Machine-learning estimates, not calculations

When Ca_Hf-W_Hf in hafnia (space group Pca21) is calculated with ML-estimated HSE06 hybrid DFT (remark: shallow levels aren't counted), the transition level ε(6−/8−) measured from the VBM is 5.95 eV.

When Bi on C's site next to Ge on C's site in 4H-SiC (space group P63mc) is calculated with ML-predicted HSE06 hybrid DFT (remark: shallow levels aren't counted), the transition level ε(2+/+) measured from the VBM is 0.4 eV.